ML estimates for known or invented materials (not calculations):

orthorhombic ordered Sr1.5Ca1.5Be2 (Amm2); ML-r2SCAN meta-GGA; bulk elastic modulus: 21 GPa
triclinic C18H18AuTl6NaO2S6 (P-1); ML-r²SCAN+rVV10; bulk elastic modulus: 14 GPa
triclinic Bi6CeO12 (P1); ML-r2SCAN meta-GGA; bulk elastic modulus: 63 GPa
tetragonal PbMg6SrO8 (P4/mmm); ML-r²SCAN+U; bulk elastic modulus: 129 GPa
monoclinic Sn2Cu6Te2Se3S3 (Pm); ML-r2SCAN meta-GGA; bulk elastic modulus: 63 GPa
trigonal NiInTi12Sb3 (P-3); ML-r2SCAN meta-GGA; bulk elastic modulus: 120 GPa
cubic Ni6Pd2B (Fm-3m); ML-r2SCAN meta-GGA; bulk elastic modulus: 206 GPa
Nb5Pb2Te2 (I4/mmm); ML-r²SCAN+rVV10; bulk elastic modulus: 56 GPa
IrCuSi (P63/mmc); ML-r2SCAN meta-GGA; bulk elastic modulus: 235 GPa
Sc5Au4In (P4/mmm); ML-r2SCAN meta-GGA; bulk elastic modulus: 103 GPa
triclinic PtRu3Pd16GaCr3 (P-1); ML-r2SCAN meta-GGA; bulk elastic modulus: 188 GPa
triclinic CoMnSrAs2 (P1); ML-r2SCAN meta-GGA; bulk elastic modulus: 53 GPa